compound  space group  functional  ε$_2$^inter(1.5 eV)
Au$_6$Cu$_5$Rh  P4/m  ML-DFT (r2SCAN)  23.5
Ti$_5$ScN$_3$  Imma  ML-DFT (r2SCAN)  19.1
ordered SrPd$_2$In$_{0.5}$Ga$_{1.5}$  P$\bar{4}$m2  ML-DFT (r2SCAN)  18.8
ordered InHf$_{0.5}$Ti$_{0.5}$Zn$_2$  P4/mmm  ML-DFT (r2SCAN)  23.9
Ag$_2$Ni$_7$Ca$_3$  R$\bar{3}$m  ML-DFT (r2SCAN)  25.0
LaYTe$_4$  P2/m  ML-r2SCAN+rVV10  3.52
Sc$_3$Sr$_2$Ge$_6$  P$\bar{6}$2m  ML-DFT (r2SCAN)  17.0
AlRuSb  Cmce  ML-DFT (r2SCAN)  16.1
Zn$_4$Ca$_3$Ge$_4$  Immm  ML-DFT (r2SCAN)  14.0
Ba2Ag6Ge5Pt2Au18  P2/m  ML-DFT (r2SCAN)  24.0
CuNi$_3$Ca$_2$Sb$_4$  P$\bar{4}$m2  ML-DFT (r2SCAN)  10.1
Pd$_9$Al$_3$Ti$_5$C$_7$  R$\bar{3}$m  ML-DFT (r2SCAN)  23.0
Pt$_8$CaP$_2$  C2/m  ML-DFT (r2SCAN)  29.5
Ag$_6$Mg$_6$Sr  Immm  ML-DFT (r2SCAN)  11.5
ZnNi$_2$Sr$_2$  Cmmm  ML-DFT (r2SCAN)  16.9
AuPt$_2$Pd$_8$Al$_3$Ca$_2$  C2/m  ML-DFT (r2SCAN)  24.5
Pd$_8$Ti$_2$P  Immm  ML-DFT (r2SCAN)  30.6
YNiCu  Pmma  ML-DFT (r2SCAN)  25.1
In$_{27}$Ti$_2$La$_6$Sr$_2$  Fm$\bar{3}$m  ML-DFT (r2SCAN)  35.2
PdNi$_2$ZnTi$_2$Ba$_6$  P2$_1$/m  ML-DFT (r2SCAN)  17.3
In6Ga4Sn5Hg5  C2/m  ML-r2SCAN+rVV10  41.1
ordered Ti$_{2.5}$Zr$_{0.5}$Ru$_2$  P4/mmm  ML-DFT (r2SCAN)  28.5
Sc3Pt4Ga4  Immm  ML-DFT (r2SCAN)  23.0
AlZr$_6$P$_2$  P$\bar{6}$2m  ML-DFT (r2SCAN)  39.0
Ag$_4$Sc$_5$Ge$_6$  Immm  ML-DFT (r2SCAN)  21.8
MgNiAl2  Cmcm  ML-DFT (r2SCAN)  18.2
SnAl$_3$Hf$_{12}$  P4/mmm  ML-DFT (r2SCAN)  30.4
Ni$_4$Rh$_2$Tm$_3$  C2/m  ML-DFT (r2SCAN)  31.7
Ge$_8$PdHf$_2$  I4/mmm  ML-DFT (r2SCAN)  41.2
Sc$_7$Nb$_4$Si$_5$Sn$_5$  P2/m  ML-DFT (r2SCAN)  22.8
Mg$_3$SrBa$_2$  P4/mmm  ML-DFT (r2SCAN)  9.4
In$_4$ZrSr  Pmma  ML-DFT (r2SCAN)  31.1